Estimates, from a fitted model

For each compound: ML-estimated band gap [electron volts]; ML-estimated shear modulus G [gigapascals]
Li3MgCdGa3Se8: 2.85 18.3
CdHg4Se4S: 0.62 15.4
Mg0.17Ga1.83O3: 5.11 78
CdNa2GeS4: 2.93 12.4
Ba2Bi2O0.3Se4.7: 0.93 21.3
Rh0.268Cr0.402S2: 0.95 29.8
KFeW2O8: 2.50 22.9
BaMg8P6: 1.85 40.5
HgCuTeBr: 1.78 11.3
K3Ag9P4S16: 2.70 13.1
RbGePrS4: 3.21 14.2
Ce3Si2BrO8 (C2/c, monoclinic): 3.56 54
Ga0.4Co0.6N: 1.05 75
Sn0.09Ge0.91Te: 0.63 19.0
Zn0.4Cd1.6Sn2Sb3As: 0.17 20.1
CsTi1.1W0.9O6: 3.17 48.8
RbAl3O5: 6.73 51
SnGe6Pb8S18Cl6: 2.25 14.9
Cu3Mo1.2W0.8O9: 2.28 30.7
Ag4Hf3S2Se10Zn4: 1.55 20.6
Cu2Zn0.2Cd0.8SnS4: 1.38 25.3
CdIn2SiN4: 1.99 72
Al0.4O6RbTe1.6 (Fd-3m, cubic): 2.22 52
Rb0.8Na0.2I: 5.49 5.7